Every entry in this file is a machine-learned estimate of what the listed functional would return, not a calculated or measured result. Some random noise has been added.

The work of adhesion (energy per area to part the interface into relaxed surfaces, leaving the impurity where the energy is lower) that ML-estimated r²SCAN assigns to the interface between Ba(110) and TiC(110) (rock salt type) containing a sheet density of 1.4e15 F atoms per cm² (remark: not checked against measurements) is 1.1 J m-2.
For a defect pair of Sr substituting for In and Pd in an interstitial position in In1 P1, we find the ML-estimated HSE association energy for neutral pair from neutral constituents (isolated defects minus complex) to be 1.5 eV.
Here the binding energy (positive if they attract) (between neutral defects) for P_N-W_Al in aluminum nitride is given by ML-estimated HSE as 1.04 eV.
At the ML-estimated HSE level, the association energy for neutral pair from neutral constituents (positive = bound) for a vacancy of O next to Co on Sn's site in alpha-SnO (P4/nmm) is 0.5 eV.
Going by ML-estimated r²SCAN, the segregation energy (final minus initial energy as the dopant leaves the semiconductor interior for the best interface site) for the Ta (bcc)/Ge(111) interface with the Ga-on-Ge substitution (remark: an idealized interface) should be 0.1 eV.
